Rough figures, taken from calculations and perturbed at random.

Using approximate r2SCAN+rVV10 with HSE06 band edges, we find that the valence band lineup (HfSe₂ measured from MoS₂) for MoS2 on HfSe2 (remark: this method failed a lab check: barrier for holes) is 0.48 eV.
Based on approximate r2SCAN+rVV10 with HSE06 band edges, the valence band lineup (ZnPS₃ measured from PtSe₂) for PtSe2 on ZnPS3 (remark: this method failed a lab check: barrier for holes) is estimated at about -1.06 eV.
The valence band lineup (PtO₂ measured from Bi₂Te₂Se) obtained with approximate r2SCAN+rVV10 with HSE06 band edges for Bi₂Te₂Se/PtO₂ bilayer (remark: this method failed a lab check: barrier for holes) is about -2.73 eV.
The approximate r2SCAN+rVV10 with HSE06 band edges data give the valence band lineup (PtSSe measured from ZnPS₃) for ZnPS₃/PtSSe bilayer (remark: this method failed a lab check: barrier for holes) as about 0.66 eV.
With exchange and correlation described by approximate r2SCAN+rVV10 with HSE06 band edges, the valence band lineup (SnS₂ measured from Mo₀.₅W₀.₅Se₂) for MoₓW₁₋ₓSe₂ (x = 0.5)/SnS₂ bilayer (remark: this method failed a lab check: barrier for holes) is about -2.29 eV.
